Estimates, from a fitted model

ML-estimated band gap [eV]
LiBi3O4F2 = 3.34
Mg0.1Ga1.9O3 = 5.08
Bi0.85Sb1.15Se3 = 0.89
Ag2BaCuO8P2 = 2.48
Cd0.01Sb0.98Te0.02Ga0.99 = 0.71
Ba2Ag0.8O0.2Si3 = 0.46
BaYb2S4 = 2.43
Rb0.96K0.04ErZnSe3 = 2.53
In4Sb3P (space group I-42m) = 0.27
Eu2Mo3S12 = 1.41
Fe2.7Sc0.3O4 = 1.59
Li0.6Zn0.5Pt1.5Ga0.4N3 = 1.35
Ca0.094Sr0.846Mn0.81Te1.17O6 = 2.21
Ba0.95Sr0.05BiSe3 = 0.82
In0.4Ga0.89As0.6P0.11 = 0.71
MnTl3In3Si3O13 = 3.12
GdFe2Sb0.7Bi0.3O6 = 1.77
InCeO3 (space group Pnma, #62) = 2.56
V2Sr0.3Pb2.7O8 = 2.90
Ge0.98Zr0.005S0.05Te0.95 = 0.67
RbTe2In = 1.88
Mg4Na2B12O23 = 6.34
Na2Hg3(GeSe4)2 = 2.02
Dy3Sn6RuO15 = 2.10
CaZn2P1.4Sb0.6 = 0.83
Rb3Au3P4O16 = 2.53
Mg0.2Fe0.8SnSe3 = 0.86
Ba2Mg2Al12O22 = 6.64
Cd0.9Zn0.1GeAs2 = 0.68
CsAuBr2.88Cl0.12 = 1.50
Eu2MgSb2 = 0.64
LiP3O8 (space group P2_1/m, #11) = 8.13